Values estimated by a neural network for real and hypothetical materials (not simulated directly).

Task: estimate the ML-r²SCAN+U+rVV10 shifted to the HSE06 gap result for CeMgMn4Br6Cl8 (space group No. 62).
Answer: direct absorption edge (α = 1 μm⁻¹) 3.09 eV

Q: What does ML-r2SCAN give for NaNd(SO4)2·H2O (space group P3121) (at 300 K)?
A: The frequency below which phonons contribute 50% of κL is 43.9 1/cm.

Q: What does ML-r2SCAN give for ScTa2B2 (space group I4/mmm)?
A: The elastic constant C66 is 170.8 GPa.

Q: What does ML-r2SCAN give for Sr2Hf3InNi2Po3 (space group No. 38)?
A: The ρλ is 40.7 ×10⁻¹⁶ Ω m².

Task: estimate the ML-r2SCAN result for TaAlCoSi2SbPt10 (space group No. 99).
Answer: ΔHf (incl. SOC) -0.58 eV per atom

Q: What does ML-r2SCAN give for Zn2GaO (space group C2/m)?
A: The elastic constant C44 is 31.3 GPa.

Task: estimate the ML-r2SCAN result for copper tantalum fluoride (CuTaF8) (space group No. 14).
Answer: bulk modulus of elasticity 25 GPa

Q: What does ML-r²SCAN+U give for Sr3Cr2Ga3FeO12 (space group P21)?
A: The electron effective mass along c is 15.6 mₑ.

Q: What does ML-r2SCAN give for intermetallic Zn2Hf2Al (space group No. 63)?
A: The electronic density of states N(EF) with SO coupling is 0.485 per eV per atom.

Q: What does ML-r2SCAN give for yttrium zirconium carbide (Y15Zr8C10) (space group No. 156)?
A: The maximum plasma frequency is 1.75 eV.

Task: estimate the ML-r²SCAN+U result for cobalt gallium aluminum oxide (CoGaAl2O6) (space group No. 146).
Answer: average volume per atom 8.71 Å³ per atom

Q: What does ML-r2SCAN give for Na3SrB5O10 (space group No. 2)?
A: The elastic constant C33 is 87 GPa.